Machine-learning estimates, not calculations

We ran estimated r2SCAN+rVV10 on I4/mmm TiAl3(101) on Im-3m Cr(110) and found that its work of separation is 3.41 J/m².